# Neural-network predictions for possibly hypothetical materials (not calculations)

crystalline AgCo/amorphous HfO₂, with 4.5 interfacial O atoms per nm² was studied in ML-DFT-r2SCAN (remark: a learned potential made the glass), where its rigid work of separation equals 2.4 J m⁻². Within ML-DFT-r2SCAN, Ba₃Mg/amorphous HfO₂ (remark: a learned potential made the glass) is found to have a rigid work of separation of 2.4 J m⁻². RuV/amorphous Al₂O₃, with 2 interfacial O atoms per nm² was studied in ML-DFT-r2SCAN (remark: a learned potential made the glass), where its rigid work of separation equals 2.3 J m⁻². Ni3Ru on amorphous HfO2 was studied in ML-DFT-r2SCAN (remark: a learned potential made the glass), where its rigid work of separation equals 2.0 J m⁻². largely disordered NbPt/amorphous HfO₂, with 4.5 interfacial O atoms per nm² was studied in ML-DFT-r2SCAN (remark: a learned potential made the glass), where its rigid work of separation equals 3.7 J m⁻². Au₃Ca/amorphous SiO₂ was studied in ML-DFT-r2SCAN (remark: a learned potential made the glass), where its rigid work of separation equals 1.2 J m⁻². Ba₃Zr/amorphous HfSiO₄ was studied in ML-DFT-r2SCAN (remark: a learned potential made the glass), where its rigid work of separation equals 2.7 J m⁻². Within ML-DFT-r2SCAN, TiV/amorphous Al₂O₃ (remark: a learned potential made the glass) is found to have a rigid work of separation of 3.8 J m⁻².